Estimates, from a fitted model

Columns: ML-estimated v_T [km·s⁻¹]; ML-estimated thermal conductivity [W/(m K)]; ML-estimated enthalpy of formation [eV/atom]
Mg2IrH2O5, 3.29 5.5 -1.82
lutetium nickel cobalt antimonide (LuNi0.97Co0.03Sb), 2.57 3.8 -0.91
intermetallic Y0.83Eu0.17, 1.97 6.4 -0.03
Nd3Dy2Fe4Si6C, 3.23 2.9 -0.69
europium telluride (Eu2Te3), 1.64 1.4 -1.57
intermetallic Ba1.74Sm2.26Bi3, 1.70 1.3 -1.06
zirconium yttrium iridium antimonide (Zr0.87Y0.25Ir0.98Sb0.9), 2.53 3.9 -1.01
intermetallic Ni0.47Pt0.53, 2.29 90 -0.10
Mo3GeC2, 3.92 25 -0.17
zirconium iridium silver antimonide (Zr1.12Ir0.9506Ag0.0294Sb0.9), 2.50 7.4 -0.99
Ag2S0.9Se0.1, 1.15 0.27 -0.12
rhenium molybdenum carbide (Re0.81Mo0.19C), 4.03 32 -0.10
BaH4SO6, 2.02 1.1 -1.75
iron vanadium oxide (Fe0.7V1.3O3), 3.33 4.3 -2.27
Fe2Si3O8, 3.63 3.2 -2.62
Sb3Ru13Pb8, 2.02 6.4 0.09